Properties predicted by machine learning (not simulated directly):

With ML-r2SCAN, we obtain for the (101) surface plane of monoclinic RuP3O9 in P2_1/c an ionisation energy of 6.83 eV.
With ML-DD-RSH-CAM, we obtain for a missing Np atom in monoclinic Na2LiNpS4 in P2/m (remark: further charges may be stable) an acceptor ionization energy (0/-) of 1.65 eV.
Calculations on the interface of YLuO3 with LaGaO3 (substrate: K0.5Ag0.5NbO3(001)) with an ML model of a dielectric-dependent hybrid + spin-orbit coupling (remark: this method failed a lab check) yield a ΔE_v (first layer relative to the second layer) of 0.45 eV.
Calculations on tetragonal Hf4IrAu in P4/mmm with ML-PBEsol + spin-orbit coupling yield an electron-phonon resistivity at 300 K of 29.5 micro-ohm cm.
Calculations on the (110) surface plane of cubic RuCa in Pm-3m with ML-r²SCAN+rVV10 yield a work function φ of 2.95 eV.
With ML-r²SCAN+rVV10 with HSE06 band edges, we obtain for Y5Si3(0001) [P6_3/mcm] deposited on SrZrO3(010) [Pnma], lattice match 4 (remark: this method failed a lab check) an E_c − E_F at the interface of 0.70 eV.
With ML-HSE06, we obtain for rhombohedral ZnSnAsP in R3m an estimated E_gap of 0.49 eV.
Calculations on tetragonal Ag5Ni2Sc2 in P4/nmm with ML-r2SCAN yield a Drude plasma frequency of 4.16 eV.
Calculations on monoclinic FrCsCuNiO4 in C2/c with ML-r²SCAN+rVV10 yield a hole effective mass m_h* of 7.4 m0.
Calculations on vacancy-mediated Ni self-diffusion in cubic Ni3Ir in Fm-3m (path: the easiest) with ML-r²SCAN on a learned potential's paths yield a migration energy barrier of 1.10 eV.
With ML-HSE06 + spin-orbit coupling, we obtain for the interface of In0.0625Al0.5625Ga0.375N with Al0.125Ga0.875N (substrate: Al0.1875Ga0.8125N(0001)) (remark: this method failed a lab check) a ΔE_v (first layer relative to the second layer) of -0.23 eV.
With ML-r²SCAN with hybrid band edges, we obtain for amorphous Nb0.9Ge0.1O2.45 on GaN (remark: a learned potential made the glass; this method failed a lab check) a conduction-band offset ΔE_c (insulator minus the semiconductor) of 0.81 eV.
With ML-HSE06, we obtain for Mg0.43Al0.27Si0.19Ti0.11OxNy glass (N/(N+O) = 0.25) (remark: a learned potential made the glass) an estimated band gap (tail states included) of 3.74 eV.
With ML-r²SCAN+rVV10 with HSE06 band edges, we obtain for ErMg(100) [Pm-3m] deposited on Ba2OS(001) [P4/nmm] (remark: this method failed a lab check; 4f levels left out) an E_c − E_F at the interface of -0.12 eV.
Calculations on amorphous Ge79Al21 oxide with ML-r2SCAN (remark: a learned potential made the glass) yield a form. energy of -2.29 eV atom⁻¹.
With ML-r²SCAN+rVV10, we obtain for a neutral missing O atom in monoclinic H17C13N5O4 in Pm (O-rich) a defect formation enthalpy ΔH_f of 1.76 eV.